Learned estimates of DFT results for materials that may not exist (not simulated directly):

* amorphous La14Ti9.2Zr7Sc6.6O63.2: ML-r2SCAN+rVV10 (remark: a learned potential made the glass) ρ 5.25 g cm⁻³
* amorphous SiAsSe (atomic ratio Si:As:Se = 22:33:45): ML-r2SCAN+rVV10 (remark: a learned potential made the glass) ρ 3.74 g cm⁻³
* amorphous Si9.4La9.1Hf8.7Zr7.7O65.2: ML-r2SCAN+rVV10 (remark: a learned potential made the glass) ρ 5.88 g cm⁻³
* amorphous Hf–Sc–O–N (20.5 at.% Hf, 18.9 at.% Sc, 43 at.% O and 17.6 at.% N): ML-r2SCAN+rVV10 (remark: a learned potential made the glass) ρ 7.22 g cm⁻³
* amorphous La46N22Si20In12 oxide: ML-r2SCAN+rVV10 (remark: a learned potential made the glass) ρ 5.33 g cm⁻³
* amorphous 69ZrO₂·20HfO₂·11SrO: ML-r2SCAN+rVV10 (remark: a learned potential made the glass) ρ 6.13 g cm⁻³
* amorphous Hf17.3Ge8.5Ta3.9Zr2.9O67.3: ML-r2SCAN+rVV10 (remark: a learned potential made the glass) ρ 7.50 g cm⁻³
* amorphous Ge13Sb21Te41S25: ML-r2SCAN+rVV10 (remark: a learned potential made the glass) ρ 4.92 g cm⁻³
* amorphous Te28.3Bi2Si1.7Ti1.7O66.3: ML-r2SCAN+rVV10 (remark: a learned potential made the glass) ρ 5.58 g cm⁻³
* amorphous Zn42.8In3.4Mg2.9O50.9: ML-r2SCAN+rVV10 (remark: a learned potential made the glass) ρ 5.50 g cm⁻³
* amorphous Al–B–O–N (39.8 at.% Al, 3.5 at.% B, 40.3 at.% O and 16.4 at.% N): ML-r2SCAN+rVV10 (remark: a learned potential made the glass) ρ 3.03 g cm⁻³
* amorphous GaPSeS (atomic ratio Ga:P:Se:S = 19:6:62:13): ML-r2SCAN+rVV10 (remark: a learned potential made the glass) ρ 4.06 g cm⁻³
* amorphous Hf27.9Sc5.2Y1.4O65.6: ML-r2SCAN+rVV10 (remark: a learned potential made the glass) ρ 8.64 g cm⁻³
* amorphous Zn34.5Te10.3O55.2: ML-r2SCAN+rVV10 (remark: a learned potential made the glass) ρ 5.60 g cm⁻³
* amorphous S50Zr25Ti17B8 oxide: ML-r2SCAN+rVV10 (remark: a learned potential made the glass) ρ 3.50 g cm⁻³
* amorphous In15.9Ga11.4Sn10.6O62.1: ML-r2SCAN+rVV10 (remark: a learned potential made the glass) ρ 6.39 g cm⁻³
* amorphous AsTeSe (atomic ratio As:Te:Se = 15:6:79): ML-r2SCAN+rVV10 (remark: a learned potential made the glass) ρ 4.39 g cm⁻³
* amorphous Ti–Si–O–N (30.5 at.% Ti, 7.6 at.% Si, 32.8 at.% O and 29.1 at.% N): ML-r2SCAN+rVV10 (remark: a learned potential made the glass) ρ 3.89 g cm⁻³
* amorphous Hf17.6Al15.4Zr2.9O64.1: ML-r2SCAN+rVV10 (remark: a learned potential made the glass) ρ 6.94 g cm⁻³
* amorphous In20.2Hf8.8Sn7.7O63.3: ML-r2SCAN+rVV10 (remark: a learned potential made the glass) ρ 7.45 g cm⁻³
* amorphous Te17.3Al12.5Nb4.8O65.4: ML-r2SCAN+rVV10 (remark: a learned potential made the glass) ρ 4.67 g cm⁻³
* amorphous Hf24.7Nb7.4O67.9: ML-r2SCAN+rVV10 (remark: a learned potential made the glass) ρ 8.25 g cm⁻³
* amorphous InGeSbSe (atomic ratio In:Ge:Sb:Se = 13:29:30:28): ML-r2SCAN+rVV10 (remark: a learned potential made the glass) ρ 5.60 g cm⁻³
* amorphous TeSe (atomic ratio Te:Se = 84:16): ML-r2SCAN+rVV10 (remark: a learned potential made the glass) ρ 5.60 g cm⁻³